To the reader: each result here is what a machine-learned model estimates the named functional would give, not a calculation or measurement. Some random noise has been added.

Here the pair binding energy (neutral charge states, negative if unbound) for a single Co interstitial and Sn at a site normally held by Si in adjacent positions in the SiGe, ordered as zinc blende (the real alloy is random) lattice is given by ML-estimated HSE06 as about 0.1 eV.
Result for a vacancy decorated with two C on adjacent substitutional sites in germanium with Li at an interstitial site attached (remark: all defects neutral), ML-estimated HSE06 level, incremental interstitial binding energy: 2.5 eV.
Within the ML-estimated HSE06 approximation, the pair dissociation energy (energy needed to split the neutral pair into isolated neutral defects) for an extra Pd atom between lattice sites with S at an interstitial site as its nearest neighbour in Ge (Fd-3m) takes the value 1.3 eV.
When a single Mo interstitial directly beside the N_O substitutional defect in β-Ga2O3 is treated with ML-estimated HSE06, the pair dissociation energy (energy needed to split the neutral pair into isolated neutral defects) is 3.6 eV.
If you need the neutral binding energy (referenced to the two isolated neutral defects, positive if pairing is favoured) for the V_O defect and the S_O substitutional defect side by side in rock-salt MgO, ML-estimated HSE06 gives about 0.07 eV.
For Fe occupying one Ge site and one Bi atom in place of a host Ge atom in adjacent positions in the germanium lattice, the binding energy (separated minus paired, all defects neutral) expected from ML-estimated HSE06 is 1.2 eV.
Result for the N_i defect at the interface between Sr and Si(111) (remark: an idealized interface), ML-estimated r2SCAN level, best-site segregation energy (interface minus semiconductor interior): -2.37 eV.
